Machine-learning estimates for materials that may not exist (not first-principles results).

ML-r2SCAN with hybrid band edges run on GaN covered by a-Al0.5Y0.5O1.09N0.27 (remark: a learned potential made the glass; this method failed a lab check) finished: CBM of Al0.5Y0.5O1.09N0.27 relative to GaN = 1.56 eV
ML-r2SCAN with hybrid band edges run on InP covered by a-Dy0.8Sr0.2O1.4 (remark: a learned potential made the glass; this method failed a lab check; 4f levels left out) finished: CBM of Dy0.8Sr0.2O1.4 relative to InP = 2.17 eV
ML-r2SCAN with hybrid band edges run on amorphous Ta0.8Si0.2O2.4 on 4H-SiC (remark: a learned potential made the glass; this method failed a lab check) finished: CBM of Ta0.8Si0.2O2.4 relative to 4H-SiC = 0.51 eV
ML-r2SCAN with hybrid band edges run on GaN covered by a-Y0.7In0.3O1.5 (remark: a learned potential made the glass; this method failed a lab check) finished: CBM of Y0.7In0.3O1.5 relative to GaN = 0.03 eV
ML-r2SCAN with hybrid band edges run on ML WSe2 covered by a-Hf2Pr2O7 (remark: a learned potential made the glass; this method failed a lab check; 4f levels left out) finished: CBM of Hf2Pr2O7 relative to WSe2 = 2.59 eV
ML-r2SCAN with hybrid band edges run on ML WSe2 covered by a-Ti0.8B0.2O1.9 (remark: a learned potential made the glass; this method failed a lab check) finished: CBM of Ti0.8B0.2O1.9 relative to WSe2 = -0.26 eV
ML-r2SCAN with hybrid band edges run on GaN covered by a-Si0.8Tm0.2O1.63N0.18 (remark: a learned potential made the glass; this method failed a lab check; 4f levels left out) finished: CBM of Si0.8Tm0.2O1.63N0.18 relative to GaN = 3.36 eV
ML-r2SCAN with hybrid band edges run on GaN covered by a-Nd0.6Sr0.4O0.79N0.34 (remark: a learned potential made the glass; this method failed a lab check; 4f levels left out) finished: CBM of Nd0.6Sr0.4O0.79N0.34 relative to GaN = 0.32 eV
ML-r2SCAN with hybrid band edges run on amorphous Si0.7Ga0.3O1.59N0.18 on GaN (remark: a learned potential made the glass; this method failed a lab check) finished: CBM of Si0.7Ga0.3O1.59N0.18 relative to GaN = 2.64 eV
ML-r2SCAN with hybrid band edges run on amorphous Pr2Si2O7 on monolayer MoTe2 (remark: a learned potential made the glass; this method failed a lab check; 4f levels left out) finished: CBM of Pr2Si2O7 relative to MoTe2 = 2.57 eV
ML-r2SCAN with hybrid band edges run on amorphous Si0.8Ga0.2O1.9 on Si (remark: a learned potential made the glass; this method failed a lab check) finished: CBM of Si0.8Ga0.2O1.9 relative to Si = 2.13 eV
ML-r2SCAN with hybrid band edges run on SiGe3 covered by a-Ba0.5Zr0.5O1.29N0.14 (remark: a learned potential made the glass; this method failed a lab check) finished: CBM of Ba0.5Zr0.5O1.29N0.14 relative to SiGe3 = 1.94 eV
ML-r2SCAN with hybrid band edges run on ML MoS2 covered by a-Nb2Si2O9 (remark: a learned potential made the glass; this method failed a lab check) finished: CBM of Nb2Si2O9 relative to MoS2 = 0.86 eV
ML-r2SCAN with hybrid band edges run on Ge7Sn covered by a-B0.6Hf0.4O1.7 (remark: a learned potential made the glass; this method failed a lab check) finished: CBM of B0.6Hf0.4O1.7 relative to Ge7Sn = 3.82 eV
ML-r2SCAN with hybrid band edges run on amorphous HfTiO4 on monolayer WS2 (remark: a learned potential made the glass; this method failed a lab check) finished: CBM of HfTiO4 relative to WS2 = 0.69 eV
ML-r2SCAN with hybrid band edges run on ML MoTe2 covered by a-Si2Ta2O9 (remark: a learned potential made the glass; this method failed a lab check) finished: CBM of Si2Ta2O9 relative to MoTe2 = 0.72 eV
ML-r2SCAN with hybrid band edges run on amorphous Al0.8Si0.2O0.64N0.64 on 4H-SiC (remark: a learned potential made the glass; this method failed a lab check) finished: CBM of Al0.8Si0.2O0.64N0.64 relative to 4H-SiC = 0.82 eV
ML-r2SCAN with hybrid band edges run on amorphous Al0.9V0.1O1.6 on Ge (remark: a learned potential made the glass; this method failed a lab check) finished: CBM of Al0.9V0.1O1.6 relative to Ge = 2.14 eV
ML-r2SCAN with hybrid band edges run on ML WS2 covered by a-AlYO3 (remark: a learned potential made the glass; this method failed a lab check) finished: CBM of AlYO3 relative to WS2 = 2.73 eV
ML-r2SCAN with hybrid band edges run on Ge covered by a-Hf0.6Si0.4O1.22N0.52 (remark: a learned potential made the glass; this method failed a lab check) finished: CBM of Hf0.6Si0.4O1.22N0.52 relative to Ge = 2.50 eV
ML-r2SCAN with hybrid band edges run on amorphous Hf0.6Sc0.4O1.31N0.33 on GaAs (remark: a learned potential made the glass; this method failed a lab check) finished: CBM of Hf0.6Sc0.4O1.31N0.33 relative to GaAs = 1.61 eV
ML-r2SCAN with hybrid band edges run on ML MoS2 covered by a-Al0.7Sm0.3O1.5 (remark: a learned potential made the glass; this method failed a lab check; 4f levels left out) finished: CBM of Al0.7Sm0.3O1.5 relative to MoS2 = 2.83 eV
ML-r2SCAN with hybrid band edges run on 4H-SiC covered by a-Ho0.9Sr0.1O1.45 (remark: a learned potential made the glass; this method failed a lab check; 4f levels left out) finished: CBM of Ho0.9Sr0.1O1.45 relative to 4H-SiC = -0.28 eV
ML-r2SCAN with hybrid band edges run on Si covered by a-Ta0.7Y0.3O2.2 (remark: a learned potential made the glass; this method failed a lab check) finished: CBM of Ta0.7Y0.3O2.2 relative to Si = 0.90 eV
ML-r2SCAN with hybrid band edges run on 4H-SiC covered by a-Al0.9Zn0.1O1.45 (remark: a learned potential made the glass; this method failed a lab check) finished: CBM of Al0.9Zn0.1O1.45 relative to 4H-SiC = 0.62 eV
ML-r2SCAN with hybrid band edges run on GaSb covered by a-Hf0.9Sc0.1O1.95 (remark: a learned potential made the glass; this method failed a lab check) finished: CBM of Hf0.9Sc0.1O1.95 relative to GaSb = 2.32 eV
ML-r2SCAN with hybrid band edges run on amorphous La0.6Ba0.4O1.3 on monolayer MoS2 (remark: a learned potential made the glass; this method failed a lab check) finished: CBM of La0.6Ba0.4O1.3 relative to MoS2 = 3.38 eV
ML-r2SCAN with hybrid band edges run on Si covered by a-Sc0.8Hf0.2O1.6 (remark: a learned potential made the glass; this method failed a lab check) finished: CBM of Sc0.8Hf0.2O1.6 relative to Si = 1.53 eV
ML-r2SCAN with hybrid band edges run on 4H-SiC covered by a-Y0.7Ta0.3O1.54N0.17 (remark: a learned potential made the glass; this method failed a lab check) finished: CBM of Y0.7Ta0.3O1.54N0.17 relative to 4H-SiC = 0.08 eV
ML-r2SCAN with hybrid band edges run on Si3Ge covered by a-Hf2Ta2O9 (remark: a learned potential made the glass; this method failed a lab check) finished: CBM of Hf2Ta2O9 relative to Si3Ge = 1.19 eV
ML-r2SCAN with hybrid band edges run on GaN covered by a-B0.6Nb0.4O1.9 (remark: a learned potential made the glass; this method failed a lab check) finished: CBM of B0.6Nb0.4O1.9 relative to GaN = 1.36 eV
ML-r2SCAN with hybrid band edges run on ML WSe2 covered by a-Al0.8Ba0.2O1.4 (remark: a learned potential made the glass; this method failed a lab check) finished: CBM of Al0.8Ba0.2O1.4 relative to WSe2 = 2.20 eV